Estimated by a model fitted to DFT

cubic CuI(110) covered by tetragonal CuGaSe2(101) was studied in ML-estimated r2SCAN+rVV10, where its ideal work of separation equals 0.5 J m⁻².

Within ML-estimated r2SCAN+rVV10, cubic Rb2TeCl6(111) covered by hexagonal TaS2(0001) (remark: this method failed a lab check: work of separation) is found to have an ideal work of separation of 0.2 J m⁻².

zircon-type CaCrO4(101) covered by orthorhombic YGe(010) was studied in ML-estimated r2SCAN+rVV10 (remark: this method failed a lab check: work of separation), where its ideal work of separation equals 2.2 J m⁻².

hexagonal NdGa2(0001) covered by orthorhombic Mo2C(101) was studied in ML-estimated r2SCAN+rVV10, where its ideal work of separation equals 3.5 J m⁻².

hexagonal BN(0001) covered by rock-salt ThP(100) was studied in ML-estimated r2SCAN+rVV10 (remark: this method failed a lab check: work of separation), where its ideal work of separation equals 0.3 J m⁻².

orthorhombic ScSi(111) covered by C15 LuIr2(100) was studied in ML-estimated r2SCAN+rVV10, where its ideal work of separation equals 3.6 J m⁻².

Within ML-estimated r2SCAN+rVV10, tetragonal CoPt(100) covered by tetragonal TiH2(101) is found to have an ideal work of separation of 3.9 J m⁻².

Within ML-estimated r2SCAN+rVV10, cubic ScPdSb(100) covered by rutile RuO2(110) (remark: this method failed a lab check: work of separation) is found to have an ideal work of separation of 2.7 J m⁻².

Within ML-estimated r2SCAN+rVV10, hexagonal Ti(10-10) covered by AlB2-type YbSi2(11-21) is found to have an ideal work of separation of 3.9 J m⁻².

Cmce CoGe2(201) on Pm-3m TlCl(100) was studied in ML-estimated r2SCAN+rVV10 (remark: this method failed a lab check: work of separation), where its ideal work of separation equals 0.4 J m⁻².

orthorhombic AlGaN2(010) [wurtzite (10-10)] covered by MoSi2-type OsAl2(001) was studied in ML-estimated r2SCAN+rVV10, where its ideal work of separation equals 2.8 J m⁻².

Within ML-estimated r2SCAN+rVV10, Cmcm Hf3AlN(001) on Pm-3n V3Si(111) is found to have an ideal work of separation of 4.1 J m⁻².